CdInSbTe (R3m), interstitial H by ML-DFT-HSE06 (remark: further charges may be stable) -> ε(1+/0) − E_v 0.8 eV
ML HfSe2 in contact with In (101) by ML-r2SCAN+rVV10 with HSE06 band edges (remark: this method failed a lab check) -> Schottky barrier Φ_n 0.2 eV
Si2SeS3 (Cccm) by ML-DFT-HSE06 -> estimated E_gap 3.4 eV
LiCuSiS3 (Cc), S migration by the interstitial mechanism, path: the easiest by ML-HSE06 on a learned potential's paths -> migration energy barrier 0.5 eV
Sm2PuCo2Si5 (Fd-3m) by ML-DFT-r2SCAN (remark: 4f levels left out) -> estimated E_gap 0.0 eV
Ba3Ca/a-HfO2, with 7 O/nm² at the interface by ML-DFT-r2SCAN (remark: a learned potential made the glass; this method failed a lab check) -> effective workfunction Φ_eff 3.4 eV
amorphous As61Ga39 oxide by ML-r2SCAN+rVV10 (remark: a learned potential made the glass) -> Young's modulus 55 GPa
Fm-3m Ag (100) on top of P6_3/mmc MoSe2 (0001) by ML-r2SCAN+rVV10 (remark: this method failed a lab check) -> ideal work of separation 0.8 J/m^2
Ba3Ca2Mg3 (Immm, no. 71) by ML-DFT-r2SCAN -> estimated E_gap 0.0 eV
Sr3(SH)4S (P-3m1, no. 164) by ML-DFT-r2SCAN -> r2SCAN high-frequency relative permittivity 3.4
a-Y0.6Ge0.4O1.7/ML MoS2 interface by ML-r2SCAN with hybrid band edges (remark: a learned potential made the glass; this method failed a lab check) -> conduction-band offset ΔE_c (Y0.6Ge0.4O1.7 minus MoS2) 2.3 eV
ML PtS2 in contact with Sn (101) by ML-r2SCAN+rVV10 -> unrelaxed work of adhesion 0.5 J/m^2
Rb2Ti(IO3)6 (R-3, no. 148) by ML-DFT-r2SCAN -> ion-clamped dielectric constant 4.1
Mg2HfSnO6(11-20) slab (R3, no. 146), from the bulk band edges by ML-r2SCAN+U -> E_vac − E_VBM 7.8 eV
a-Dy0.9Sc0.1O1.5/GaN interface by ML-r2SCAN with hybrid band edges (remark: a learned potential made the glass; this method failed a lab check; 4f levels left out) -> conduction-band offset ΔE_c (Dy0.9Sc0.1O1.5 minus GaN) 1.3 eV
double-layer TaNi2S2 by ML-r2SCAN+rVV10 (remark: this method failed a lab check) -> W_sep 0.38 J/m^2
P6_3mc AlN (11-20) covered by P6_3/mmc WB2 (10-12) by ML-r2SCAN+rVV10 with HSE06 band edges (remark: this method failed a lab check) -> Schottky barrier Φ_n 2.5 eV
SnP3–H-terminated diamond (110) interface by ML-DFT-r2SCAN -> areal energy density of the interface -0.1 J/m^2
Lu2Ti2O7(11-1) slab (C2/m, no. 12), from the bulk band edges by ML-DFT-HSE06 -> E_vac − E_VBM 8.1 eV
crystalline W3RhN4/a-HfO2 by ML-DFT-r2SCAN (remark: a learned potential made the glass; this method failed a lab check) -> effective workfunction Φ_eff 4.7 eV
Sc3Ti/a-HfO2 by ML-DFT-r2SCAN (remark: a learned potential made the glass; this method failed a lab check) -> effective workfunction Φ_eff 3.4 eV
Ge3TiSe6 (P21/m), (001) surface by ML-r2SCAN+rVV10 -> electron work function 5.1 eV
Zr2Ni on AlGaN2(000-1) by ML-r2SCAN with HSE06 band edges (remark: this method failed a lab check) -> Schottky barrier Φ_n 1.4 eV
Mg2GaCr3S8 (R-3m, no. 166) by ML-DFT-HSE06 -> ion-clamped dielectric constant 6.5